Calculated results with some random noise added

monoclinic hafnia [P2_1/c], Ba_Hf-F_O complex by approximate DFT-HSE06 → complex binding energy (positive means attraction) for Ba_Hf^{2-} + F_O^{+} → (Ba_Hf-F_O)^{-} 1.01 eV